# Output of a DFT surrogate for possibly hypothetical materials (not first-principles results)

Sc2W3O12 (scandium tungstate) in Pbcn, Mn_Sc
functional: ML-DD-RSH-CAM
remark: further charges may be stable
(1+/0) CTL above the VBM: 2.11 eV